Machine-learning estimates, not calculations

surrogate r²SCAN+rVV10 predicts that cubic TiN(100)/cubic SrHg(100) has an ideal work of separation of 1.1 J m⁻².